{"compound": "monoclinic BaGaTaO5", "space_group": "C2/c, no. 15", "system": "In_Ga center", "method": "ML-r2SCAN with HSE06 band edges", "remark": "further charges may be stable", "trap level Et − Ev (0/-) [eV]": 4.70}
{"compound": "GaP", "space_group": "P63mc", "system": "S on P's site", "method": "ML-DD-RSH-CAM", "remark": "further charges may be stable", "trap level Et − Ev (0/-) [eV]": 2.30}
{"compound": "monoclinic Sr2SiO4", "space_group": "P2_1/c, no. 14", "system": "Co_Sr center", "method": "ML-DD-RSH-CAM", "remark": "further charges may be stable", "trap level Et − Ev (0/-) [eV]": 5.48}
{"compound": "monoclinic K3Ta2AsS11", "space_group": "Cc, no. 9", "system": "Ru_Ta center", "method": "ML-hybrid DFT (HSE06)", "remark": "further charges may be stable", "trap level Et − Ev (0/-) [eV]": 1.03}